Estimates from a network trained on simulations (not simulated directly).

ML-r2SCAN+rVV10 run on Ga3S4 [R-3m], (10-14) surface finished: work function = 5.09 eV
ML-r2SCAN run on Ba2Ga2Sn(100) surface [C2/m] finished: work function = 2.44 eV